crystal & symmetry & case & theory & remark & result \\
\hline
Er3Mn2GaGe2 & #63 & (010) face & ML-RPBE & - & adsorption energy of H by RPBE -0.35 eV \\
TiS2 contact to 1L GaTe & - & - & ML-r2SCAN+rVV10 with HSE06 band edges & this method failed a lab check & electron barrier 1.81 eV \\
amorphous SiO2/HfO2 with an oxide layer of 50% Ce and 50% Ta & - & - & ML-r2SCAN meta-GGA & a learned potential made the glass; this method failed a lab check; the HfO2 is largely crystalline & threshold shift -0.438 V \\
orthorhombic CaSO4(010) with a cubic RuTe2(100) overlayer & - & - & ML-r2SCAN+rVV10 with HSE06 band edges & - & valence offset (film less substrate) 3.01 eV \\